Estimated by a model fitted to DFT

Calculations on substitutional Ta on the Hf site immediately neighbouring a single Cu interstitial in monoclinic HfO2 with ML-estimated HSE06 yield a binding energy (positive if they attract) (Ta_Hf(0) + Cu_i(+1) → Ta_Hf–Cu_i(+1)) of 0.34 eV.